# ML estimates for real and hypothetical materials (not calculations)

Task: estimate the ML-DD-RSH-CAM result for a Sc_Mg center in trigonal ordered MgTe0.5Se0.5 (P3m1, trigonal) (remark: further charges may be stable).
Answer: E(+/0) - E_VBM 2.63 eV

Q: What does ML-DD-RSH-CAM give for a Zn_Sr center in cubic O12Sr3Te2Zn3 (Ia-3d, cubic) (remark: further charges may be stable)?
A: The E(+/0) - E_VBM is 1.71 eV.

Task: estimate the ML-DD-RSH-CAM result for a Si_N center in orthorhombic BrNO3 (P212121, orthorhombic) (remark: further charges may be stable).
Answer: E(+/0) - E_VBM 2.30 eV

Q: What does ML-r²SCAN+rVV10 with HSE06 band edges give for a Mo_As center in triclinic Ca(AsF6)2 (calcium hexafluoroarsenate) (P1, triclinic) (remark: further charges may be stable)?
A: The E(+/0) - E_VBM is 4.05 eV.